{"formula": "In0.0625Ga0.9375N/AlN on AlN(0001)", "xc": "ML-HSE06 + spin-orbit coupling", "remark": "this method failed a lab check", "electron barrier from In₀.₀₆₂₅Ga₀.₉₃₇₅N into AlN [eV]": 1.6}
{"formula": "Lu5Si3 on Si(110), with segregated Li", "xc": "ML-r²SCAN with HSE06 band edges", "remark": "this method failed a lab check", "electron Schottky barrier [eV]": 0.3}
{"formula": "Y₃CuSnSe₇", "sg": "P6₃, hexagonal", "case": "V(Sn), Δμ at the growth limit of lowest defect ΔHf", "xc": "ML-r²SCAN with HSE06 band edges", "remark": "further charges may be stable", "formation energy for EF in the middle of the band gap [eV]": 2.8}
{"formula": "K₂HgO₂(001)/YAlO₃(100) stack", "xc": "ML-r²SCAN+rVV10 with HSE06 band edges", "hole barrier from K₂HgO₂ into YAlO₃ [eV]": 1.7}
{"formula": "C₁₅H₁₃FNa₂O", "sg": "C2, monoclinic", "xc": "ML-r²SCAN+rVV10", "electron effective mass m* [m₀]": 5}
{"formula": "monolayer h-BN on VS2", "xc": "ML-r²SCAN+rVV10 with HSE06 band edges", "remark": "this method failed a lab check", "electron Schottky barrier [eV]": 4.0}
{"formula": "FrBe₂(BO₃)Cl₂", "sg": "Cm, monoclinic", "xc": "ML-DFT-r2SCAN", "effective mass of a hole (m*h) [m₀]": 2.8}
{"formula": "GaSiO2", "sg": "R3m", "xc": "ML-DFT-r2SCAN", "bulk modulus B [GPa]": 48}
{"formula": "Ge/SiGe (Ge fraction 0.15625) interface, coherently strained to (001)-oriented GaAs", "xc": "ML-HSE06 + spin-orbit coupling", "remark": "this method failed a lab check", "electron barrier from Ge into Si₀.₈₄₃₇₅Ge₀.₁₅₆₂₅ [eV]": -0.6}
{"formula": "Sr₁₆Ru₁₅O₄₈", "sg": "P1̄, triclinic", "xc": "ML-DFT-r2SCAN", "formation energy per atom [eV per atom]": -2.1}
{"formula": "amorphous Mg51Si49 oxynitride with 75% N", "xc": "ML-r²SCAN+rVV10", "remark": "a learned potential made the glass", "volumetric mass density [g/cm³]": 2.9}
{"formula": "PWO₄", "sg": "Pmn2₁, orthorhombic", "case": "V(O)⁰, oxygen-rich environment", "xc": "ML-DFT-r2SCAN", "ΔEf [eV]": 4.2}